Surrogate-model predictions

{"formula": "diamond-cubic carbon", "sg": "Fd3̄m", "case": "Mnᵢ migration, +2 charge state", "xc": "ML-estimated DFT-r2SCAN", "migration barrier [eV]": 1.71}
{"formula": "4H-silicon carbide", "case": "P–Sb defect pair (PSi–SbC)", "xc": "estimated DFT-HSE06", "pair binding energy ((P_Si-Sb_C)•• formed from P_Si• + Sb_C•, > 0 is attractive) [eV]": -0.27}
{"formula": "β-Ga2O3", "sg": "C2/m", "case": "P on Ga's site next to Zn on Ga's site", "xc": "ML-DFT-HSE06", "pair binding energy (neutral pair from neutral constituents, > 0 is attractive) [eV]": 3.25}
{"formula": "rutile SnO2", "sg": "P42/mnm", "case": "interstitial F next to interstitial N", "xc": "estimated DFT-HSE06", "remark": "shallow levels aren't counted", "(0/+) thermodynamic transition level above the valence band edge [eV]": 1.71}